{"formula": "RePt/HfO2 interface", "xc": "ML-r2SCAN", "remark": "a learned potential made the glass; this method failed a lab check", "effective work function [eV]": 4.6}
{"formula": "crystalline Mo3Ta/SiO2 interface", "xc": "ML-r2SCAN", "remark": "a learned potential made the glass; this method failed a lab check", "effective work function [eV]": 4.1}
{"formula": "Pt3Pd/HfO2 interface", "xc": "ML-r2SCAN", "remark": "a learned potential made the glass; this method failed a lab check", "effective work function [eV]": 5.1}
{"formula": "MoZr/ZrO2 interface", "xc": "ML-r2SCAN", "remark": "a learned potential made the glass; this method failed a lab check", "effective work function [eV]": 3.8}
{"formula": "BeHf/ZrO2 interface", "xc": "ML-r2SCAN", "remark": "a learned potential made the glass; this method failed a lab check", "effective work function [eV]": 3.7}
{"formula": "Ag3Zn/HfO2 interface", "xc": "ML-r2SCAN", "remark": "a learned potential made the glass; this method failed a lab check", "effective work function [eV]": 3.9}
{"formula": "Ru3Mg/HfO2 interface", "xc": "ML-r2SCAN", "remark": "a learned potential made the glass; this method failed a lab check", "effective work function [eV]": 3.6}
{"formula": "crystalline Ti3HfN4/ZrO2 interface", "xc": "ML-r2SCAN", "remark": "a learned potential made the glass; this method failed a lab check", "effective work function [eV]": 3.6}
{"formula": "crystalline Ta3Ru/Al2O3 interface, with 7 O/nm² at the interface", "xc": "ML-r2SCAN", "remark": "a learned potential made the glass; this method failed a lab check", "effective work function [eV]": 4.4}
{"formula": "HfSi on amorphous ZrO2", "xc": "ML-r2SCAN", "remark": "a learned potential made the glass; this method failed a lab check", "effective work function [eV]": 3.8}
{"formula": "crystalline V3ScN4/ZrO2 interface", "xc": "ML-r2SCAN", "remark": "a learned potential made the glass; this method failed a lab check", "effective work function [eV]": 3.8}
{"formula": "Ag3La on amorphous Al2O3", "xc": "ML-r2SCAN", "remark": "a learned potential made the glass; this method failed a lab check", "effective work function [eV]": 3.5}
{"formula": "Ti3Ir/HfO2 interface", "xc": "ML-r2SCAN", "remark": "a learned potential made the glass; this method failed a lab check", "effective work function [eV]": 3.6}
{"formula": "crystalline Zr3NbN4/ZrO2 interface, with 7 O/nm² at the interface", "xc": "ML-r2SCAN", "remark": "a learned potential made the glass; this method failed a lab check", "effective work function [eV]": 4.4}
{"formula": "crystalline Ta3ScC4/Al2O3 interface, with 7 O/nm² at the interface", "xc": "ML-r2SCAN", "remark": "a learned potential made the glass; this method failed a lab check", "effective work function [eV]": 4.2}
{"formula": "Pd/Al2O3 interface, with 4.5 O/nm² at the interface", "xc": "ML-r2SCAN", "remark": "a learned potential made the glass; this method failed a lab check", "effective work function [eV]": 6.1}
{"formula": "Y/ZrO2 interface, with 2 O/nm² at the interface", "xc": "ML-r2SCAN", "remark": "a learned potential made the glass; this method failed a lab check", "effective work function [eV]": 3.5}
{"formula": "Tl3Y on amorphous ZrO2", "xc": "ML-r2SCAN", "remark": "a learned potential made the glass; this method failed a lab check", "effective work function [eV]": 3.6}
{"formula": "Co/HfO2 interface, with 7 O/nm² at the interface", "xc": "ML-r2SCAN", "remark": "a learned potential made the glass; this method failed a lab check", "effective work function [eV]": 5.3}
{"formula": "Hf3Sn/Al2O3 interface", "xc": "ML-r2SCAN", "remark": "a learned potential made the glass; this method failed a lab check", "effective work function [eV]": 3.8}
{"formula": "crystalline PtGaN2/HfO2 interface, with 4.5 O/nm² at the interface", "xc": "ML-r2SCAN", "remark": "a learned potential made the glass; this method failed a lab check", "effective work function [eV]": 5.0}
{"formula": "Al3Hf/ZrO2 interface, with 4.5 O/nm² at the interface", "xc": "ML-r2SCAN", "remark": "a learned potential made the glass; this method failed a lab check", "effective work function [eV]": 3.6}
{"formula": "V3Ir/HfSiO4 interface", "xc": "ML-r2SCAN", "remark": "a learned potential made the glass; this method failed a lab check", "effective work function [eV]": 4.2}
{"formula": "TcZr on amorphous Al2O3", "xc": "ML-r2SCAN", "remark": "a learned potential made the glass; this method failed a lab check", "effective work function [eV]": 3.7}